Predictions of a model fitted to DFT for possibly hypothetical materials (not first-principles results)

| compound | method | minimum distance across the interface d_min [Å] |
|---|---|---|
| rock-salt NdSb(100) with a cubic PrB6(111) overlayer | ML-r2SCAN+rVV10 | 2.50 |
| cubic YNiBi(110) with a cubic TiN(100) overlayer | ML-r2SCAN+rVV10 | 2.00 |
| hexagonal Co(0001) with a tetragonal MoO2(100) overlayer, coincidence cell 2 | ML-r2SCAN+rVV10 | 1.90 |
| tetragonal Ba2OTe(001) with an orthorhombic GdAlO3(100) overlayer | ML-r2SCAN+rVV10 | 2.78 |
| trigonal AgScSe2(10-10) with a tetragonal ZnSnAs2(100) overlayer, coincidence cell 2 | ML-r2SCAN+rVV10 | 2.44 |
| trigonal ZrSe2(0001) with a cubic Ar(111) overlayer | ML-r2SCAN+rVV10 | 3.76 |
| Ba2Ta2O7(010) [Cmcm] with a bcc Mo(100) overlayer, coincidence cell 2 | ML-r2SCAN+rVV10 | 2.11 |
| spinel ZnCr2O4(110) with a bcc Nb(110) overlayer, coincidence cell 2 | ML-r2SCAN+rVV10 | 2.04 |
| orthorhombic Sb2S3(100) with a tetragonal Sn(110) overlayer | ML-r2SCAN+rVV10 | 2.71 |
| cubic GaSb(110) with an orthorhombic PtO2(100) overlayer | ML-r2SCAN+rVV10 | 1.83 |
| P-6m2 NbN(10-10) on Fm-3m HfO2(110), fit 2 | ML-r2SCAN+rVV10 | 1.94 |
| L12 CuAu3(110) with a cubic CsPbBr3(100) overlayer | ML-r2SCAN+rVV10 | 2.55 |
| hexagonal GaS(0001) with an InSe(0001) [P63/mmc] overlayer | ML-r2SCAN+rVV10 | 3.59 |
| monoclinic HfSe3(001) with a hexagonal ScTe(10-11) overlayer | ML-r2SCAN+rVV10 | 2.60 |
| stannite Cu2CdGeTe4(001) with a hexagonal MoTe2(0001) overlayer | ML-r2SCAN+rVV10 | 2.73 |
| B2 VTc(110) with a monoclinic Co2Al9(001) overlayer | ML-r2SCAN+rVV10 | 2.36 |
| cubic MgS(100) with a cubic ScPdSb(100) overlayer | ML-r2SCAN+rVV10 | 2.58 |
| Pnnm CrB4(001) on P-3m1 CaZn2P2(0001) | ML-r2SCAN+rVV10 | 2.13 |
| tetragonal AlInAs2(112) [zincblende (110)] with a hexagonal YB2(10-11) overlayer | ML-r2SCAN+rVV10 | 2.08 |
| I4/mcm Mo2B(001) on F-43m BeS(100) | ML-r2SCAN+rVV10 | 2.35 |
| α-Zn2SiO4(11-20) with a bcc Li(110) overlayer | ML-r2SCAN+rVV10 | 1.82 |
| Pm-3m Fe4N(110) on Fddd Ag2SeO4(011) | ML-r2SCAN+rVV10 | 1.91 |
| rhombohedral ZnTiO3(0001) with a cubic KBr(100) overlayer | ML-r2SCAN+rVV10 | 2.53 |
| trigonal Ti3O(0001) with a hexagonal C(0001) overlayer | ML-r2SCAN+rVV10 | 2.23 |
| SnSe(010) [Cmcm] with a hexagonal CdS(0001)B overlayer | ML-r2SCAN+rVV10 | 2.82 |
| β-Ta2N(0001) with a rhombohedral RbNdS2(10-14) overlayer, coincidence cell 4 | ML-r2SCAN+rVV10 | 2.49 |
| α-Cr2O3(0001) with a cubic Cu3Au(100) overlayer | ML-r2SCAN+rVV10 | 2.11 |
| Pbcn W2C(010) on Cmcm V2B3(010) | ML-r2SCAN+rVV10 | 2.03 |
| orthorhombic Sb2S3(100) with a β-PbF2(110) overlayer | ML-r2SCAN+rVV10 | 2.64 |
| R-3m Bi2Se3(0001) on Fm-3m Ac(100) | ML-r2SCAN+rVV10 | 3.02 |
| cubic RuSi(110) with a tetragonal Ba2ZnN2(001) overlayer | ML-r2SCAN+rVV10 | 1.94 |
| trigonal SnS2(0001) with a cubic CaO(100) overlayer | ML-r2SCAN+rVV10 | 3.17 |